Machine-learning estimates, not calculations

{"compound": "baddeleyite-type HfO2", "system": "Fe at a site normally held by Hf with one Lu atom in place of a host Hf atom as its nearest neighbour", "method": "estimated HSE06", "remark": "shallow levels aren't counted", "ε(-2/-3) above the valence band maximum [eV]": 3.66}
{"compound": "α-Al2O3", "system": "nearest-neighbor pair of a C_i interstitial and a F atom occupying an O site", "method": "ML-HSE06", "remark": "shallow levels aren't counted", "position of the 0/-1 level above the VBM [eV]": 4.84}